| formula | symmetry | functional | remark | result |
|---|---|---|---|---|
| CaCuS8Sn2V4 | Pmn21, orthorhombic | ML-r2SCAN and PBEsol+U | - | elastic constant (C66) 38 GPa |
| Se2SmTl | R-3m, rhombohedral | ML-r2SCAN+rVV10 | - | hole mass (along c) 0.17 m_e |
| O6Sb2Sn | C2/c, monoclinic | ML-GW (G0W0@r2SCAN) | - | predicted least direct gap with spin-orbit coupling 3.7 eV |
| O6Sc2SiSr | Cmc21, orthorhombic | ML-DFT (r2SCAN) | - | electronic polarisability 13 Å³ per formula unit |
| Al2Bi4O9 | P21/c, monoclinic | ML-DFT (r2SCAN) | - | highest phonon frequency 866 cm-1 |
| CaGeV2O8 | P-3 | ML-DFT (r2SCAN) | - | electron mass (along c) 9 m_e |
| Dy4Sn2PdPtO12 | P-1 | ML-HSEsol | 4f levels left out | predicted least direct gap 2.7 eV |
| NbRhZn | P-62m, hexagonal | ML-DFT (r2SCAN) | - | density 10 g/cm³ |